Surrogate-model predictions

monoclinic PbTi3O7(001) on cubic gallium phosphide (111)B by estimated r2SCAN+rVV10 -> interface separation energy 1.22 J m⁻²
nickel(001)/zirconium monosilicide (111) (FeB structure) by estimated r2SCAN+rVV10 (remark: this method has passed no lab check, and failed one on pairs that react) -> work of interfacial separation per unit area 4.13 J m⁻²
tetragonal praseodymium oxytelluride (103) on orthorhombic K2PtS2(011) by estimated r2SCAN+rVV10 -> interface separation energy 0.5 J m⁻²
cubic yttrium monoselenide (100) on cubic calcium telluride (100) by estimated r2SCAN+rVV10 (remark: this method failed a lab check: work of separation) -> interface separation energy 0.38 J m⁻²
hexagonal zirconium(0001) on tetragonal silver gallium sulfide (101) by estimated r2SCAN+rVV10 (remark: this method failed a lab check: work of separation) -> interface separation energy 2.96 J m⁻²
β′-NbRu(110) on orthorhombic calcium chloride (110) by estimated r2SCAN+rVV10 (remark: this method failed a lab check: work of separation) -> interface separation energy 0.76 J m⁻²
CuAu(101)/yttrium orthoaluminate (001) (orthorhombic perovskite structure) by estimated r2SCAN+rVV10 (remark: this method failed a lab check: a work of adhesion's change between two substrates) -> work of interfacial separation per unit area 1.23 J m⁻²
P63/mmc Dy(10-10) on Fm-3m Na2S(111) by estimated r2SCAN+rVV10 (remark: this method failed a lab check: work of separation) -> interface separation energy 0.66 J m⁻²
orthorhombic copper monotelluride (001) on tetragonal lanthanum oxytelluride (101) by estimated r2SCAN+rVV10 (remark: this method failed a lab check: work of separation) -> interface separation energy 0.46 J m⁻²
orthorhombic perovskite SRO(100) on cubic rubidium selenide (110) by estimated r2SCAN+rVV10 (remark: this method failed a lab check: work of separation) -> interface separation energy 1.1 J m⁻²
tetragonal Ta3B2(100) on rhombohedral IGZO(11-20) by estimated r2SCAN+rVV10 (remark: this method failed a lab check: work of separation) -> interface separation energy 3.08 J m⁻²
Pnma K2SO4(100) on R-3 CrCl3(0001) by estimated r2SCAN+rVV10 -> interface separation energy 0.2 J m⁻²
tetragonal silver hexafluorotantalate (001) on tetragonal NaMgAs(001) by estimated r2SCAN+rVV10 -> interface separation energy 1.17 J m⁻²
monoclinic tantalum triselenide (10-1) on 1T-PdTe2(0001) by estimated r2SCAN+rVV10 -> interface separation energy 0.3 J m⁻²
cubic lead sulfide (110) on cubic indium arsenide (100) by estimated r2SCAN+rVV10 -> interface separation energy 0.75 J m⁻²
matlockite-type lead fluorobromide (001) on tetragonal magnesium hydride (110) by estimated r2SCAN+rVV10 -> interface separation energy 0.25 J m⁻²